compound & theory & remark & E$_{c}$ − E$_{F}$ at the interface [eV] \\
\hline
ZrSiSe/single-layer HfS$_{2}$ junction & ML-r2SCAN+rVV10 with HSE06 band edges & this method failed a lab check & 0.3 \\
Fe(110)/single-layer GaTe junction & ML-r2SCAN+rVV10 with HSE06 band edges & this method failed a lab check & 0.6 \\
monolayer BiOI on Ta(111) & ML-r2SCAN+rVV10 with HSE06 band edges & this method failed a lab check & -0.7 \\
monolayer arsenene on Cu3Au(111) & ML-r2SCAN+rVV10 with HSE06 band edges & this method failed a lab check & 0.7 \\